Properties predicted by machine learning for possibly hypothetical materials.

crystal	symmetry	case	functional	remark	result
Na2Sn2O5 (sodium tin oxide)	C2, no. 5	-	ML-HSEsol	-	ΔH_f -1.74 eV/atom
Ca8Mn8ZrGe7O32	Cm	-	ML-DFT-HSE06	-	ΔH_f -2.35 eV/atom
La-Au-Ga compound LaAu3Ga3	Pmmn, no. 59	(100) facet	ML-DFT-r2SCAN	-	surface energy σ 0.95 J/m2
Mg-Rh-Zn compound Mg2RhZn	Fm-3m, no. 225	-	ML-DFT-r2SCAN	-	estimated band-gap energy 0.00 eV
Sr8Ti5Re3O24 (strontium titanium rhenium oxide)	P-1, no. 2	-	ML-r2SCAN+U	without LO-TO splitting	highest-frequency Γ mode without LO–TO splitting 831 cm⁻¹
Co2O12ReTe2Zr	P2/c, no. 13	-	ML-DFT-r2SCAN	-	ion-clamped dielectric constant (r²SCAN) 5.17
a-SiO2/(Ac,Te)O_x/a-HfO2 (Ac:Te = 50:50 in the interlayer)	-	-	ML-DFT-r2SCAN	a learned potential made the glass; this method failed a lab check; the HfO2 is largely crystalline	threshold voltage shift ΔV_th -0.660 V
bcc cobalt	-	dilute limit of Mn doping	ML-DFT-r2SCAN	-	E_sol relative to the pure solute element -0.02 eV
amorphous Si42Cr30Zn28 oxynitride with 29% N	-	-	ML-r2SCAN with HSE06's shift	a learned potential made the glass; this method failed a lab check	estimated Tauc band gap 3.65 eV
Al7MgNi14Si6 (130)	Cmcm, no. 63	-	an ML model of the study of adsorption in HSE06 (starting from r2SCAN+rVV10's structures)	-	E_ads of CO (HSE06) -1.52 eV
Al3B3Ba2CPt	Pmm2, no. 25	-	ML-DFT-r2SCAN	-	ΔH_f -0.40 eV/atom
MnNb2O6 (manganese niobate)	P42/mmc, no. 131	-	ML-HSE06, on the structure from r2SCAN+U	-	electronic contribution to the dielectric constant 5.23